Estimates, from a fitted model

For each compound: ML-estimated bandgap [eV]; ML-estimated formation enthalpy [eV/atom]; ML-estimated Young modulus [gigapascals]; ML-estimated point of fusion [K]
CdSnS2 = 1.7, -0.57, 47.7, 1000
RbTl2Ge3AsS10 = 2.4, -0.52, 31.2, 810
Li3Cd2Ag3S8 = 2.1, -0.67, 40.1, 990
Mg0.2Zn0.8H = 2.6, -0.07, 71, 690
Na1.96K0.04In2Sb3 = 0.69, -0.31, 28.8, 810
Al0.88Ga0.12P = 2.5, -0.76, 122, 2100
MgCd0.9Zn0.1Te2 (Pmn21) = 2.4, -0.76, 35.3, 1200
Ba2Co2Se2O3 = 1.1, -1.8, 85, 1500
BaInAsSe = 1.2, -1.2, 55, 1400
CuSeO4 = 2.7, -0.8, 76, 850
Ba0.25Ca4.75P2O10 = 6.7, -3.3, 122, 2000
K2Rb(AuS2)2 = 2.0, -0.8, 24.9, 860
Ba2DyBiTe5 = 1.0, -1.4, 47.9, 1400
FeAg2GeSe4 = 1.3, -0.29, 43.8, 960
Er2O2C0.99Ti0.01N2 = 4.5, -2.4, 90, 2000
BiSiKO2 = 2.1, -1.9, 53, 1000
Na1.96Ag0.04MgInF7 = 6.3, -3.1, 66, 1100
Zn0.72S0.7Ga0.3P0.28 = 2.7, -0.9, 101, 1600
Zr0.95Ti0.05O2 = 4.7, -3.8, 240, 2500
Cs3Bi0.16Sb1.84Br9 (P-3m1) = 2.5, -1.3, 18.2, 940
Ba2CaLa4H4O11 = 5.0, -2.9, 95, 1500
Cd0.64Hg0.36Te = 0.63, -0.37, 38.9, 1100
BaCu1.9Rb0.1SnS4 = 2.0, -1.0, 63, 1200
O2S7Br6 (P-1) = 2.4, -0.30, 14.0, 350
Gd0.05Sm0.95AgS2 = 2.1, -1.5, 70, 1500
K3Fe2P3S12 (P21/c) = 1.9, -0.8, 25.6, 900
MnOsO4 = 0.9, -1.5, 164, 1400
Si3MgAs4 = 1.3, -0.29, 87, 1200
SrMgSO = 4.2, -2.6, 101, 1800
K9Cd3As5 = 1.1, -0.48, 21.5, 960
Rb4P3 (Cmcm) = 1.1, -0.53, 22.3, 870
Cu1.38Bi0.62O = 1.2, -0.61, 43.5, 1000